ML-DFT-r2SCAN gives Mg6Mn4Al7 (R3m) an elastic constant (C13) of 27 GPa. ML-DFT-r2SCAN gives Sr3Hf2Cr2Ag2O14 (P4/nmm) an elastic constant (C13) of 65 GPa. ML-DFT-r2SCAN predicts that Y2Hf2Ir3 (R-3m) has an elastic constant (C13) of 97 GPa. ML-DFT-r2SCAN predicts that Sc8P4Te3 (C2/m) has an elastic constant (C13) of 44 GPa. ML-DFT-r2SCAN predicts that Zn3Ni2GeAs2 (I4/mmm) has an elastic constant (C13) of 76 GPa. ML-DFT-r2SCAN gives SrYTa2FeC2N4 (P4mm) an elastic constant (C13) of 82 GPa. ML-DFT-r2SCAN predicts that In2Au6Ga (P-3m1) has an elastic constant (C13) of 86 GPa. ML-DFT-r2SCAN predicts that Ba2MgZn3Sn4 (P4/mcc) has an elastic constant (C13) of 30 GPa. ML-r²SCAN+U gives Ba8SrMg3Te4O24 (P-1) an elastic constant (C13) of 62 GPa. ML-DFT-r2SCAN predicts that HoCr4Ga8 (I4/mmm) has an elastic constant (C13) of 44 GPa. ML-r²SCAN+rVV10 gives Ru4H4Br2CuMg8O6 (P2_1/c) an elastic constant (C13) of 44 GPa. ML-r²SCAN+U predicts that SrScF5 (C2/c) has an elastic constant (C13) of 61 GPa. ML-DFT-r2SCAN gives MnCo9Si2 (P4/mmm) an elastic constant (C13) of 166 GPa. ML-DFT-r2SCAN gives ScHf2AlC (P4/mmm) an elastic constant (C13) of 57 GPa. ML-DFT-r2SCAN predicts that ordered Al0.375Ga0.625 (P-6m2) has an elastic constant (C13) of 58 GPa. ML-DFT-r2SCAN gives KZnPO4 (P2_1) an elastic constant (C13) of 31 GPa.